Machine-learning estimates, not calculations

According to ML-r²SCAN+rVV10, tetragonal BaMoO4(101) covered by α2-Ti3Al(10-10) (remark: this method failed a lab check: work of separation) has a work of separation W_sep of 2.1 J/m2.